Estimates for ideal, clean interfaces

P-3m1 NiTe2(0001) on R-3m Ba2PCl(10-14) by estimated r2SCAN+rVV10 (remark: this method failed a lab check: work of separation) → work of separation 0.71 J m-2